ML-r2SCAN predicts that Ga5Ta2 [C2/m] has a hyperbolic window width of 0.000 eV. ML-r2SCAN predicts that La2Pt2Ge [P4/mbm] has an interband imaginary permittivity ε″ at 3 eV of 13.7. ML-r2SCAN predicts that Rb8NdY3I4O24 [P-1] has an energy separation between the two highest valence bands of 0.007 eV. ML-HSE06 predicts that Pd12Ag3Sb [P4/mmm] has an estimated electronic band gap E_g with SOC included of 0.02 eV. ML-r2SCAN predicts that CaRhIn6 [P4/mmm] has an optical dielectric constant (imaginary part, 633 nm) of 25.7. ML-r2SCAN+rVV10 gives P21/c TaON(100)/P63/mmc MnSb(10-10) a smallest cross-interface atomic separation of 1.99 Å. ML-r2SCAN+rVV10 gives HgBeS2 [R3m] an electron effective mass m_e* along the c direction of 0.246 m_e. ML-r2SCAN+rVV10 gives Au2InGeSb4 [I-4] an interband imaginary permittivity ε″ at 1.5 eV of 18.4.